Surrogate-model predictions

According to ML-r2SCAN+rVV10, LiGa(111) [Fd-3m] on a NiS(02-21) [R3m] substrate has a work of separation of 1.5 J/m². According to ML-r2SCAN+rVV10, SrTe(100) [Fm-3m] on a CaF2(111) [Fm-3m] substrate has a work of separation of 0.4 J/m². According to ML-r2SCAN+rVV10, Au(110) [Fm-3m] on a Ta3Al2C(110) [P4_132] substrate has a work of separation of 4.1 J/m². According to ML-r2SCAN+rVV10, ZrGe(001) [Pnma] on a Cr(110) [Im-3m] substrate has a work of separation of 2.9 J/m².